Estimates from a network trained on simulations for possibly hypothetical materials.

[ML-r2SCAN meta-GGA] Ca21Zn16MoO40 (#6), temperature: 300: κL (avg., isotopically pure, 300 K, r2SCAN-BTE) = 4 W/m-K
[ML-r²SCAN+rVV10] Sr2AuBi (#225): κL (avg., isotopically pure, 300 K, r2SCAN-BTE) = 0.9 W/m-K